Surrogate-model predictions

Fm-3m NbC(100) on P42/nmc Nb4O5(100)
functional: estimated r2SCAN+rVV10
ideal work of separation: 3.55 J m-2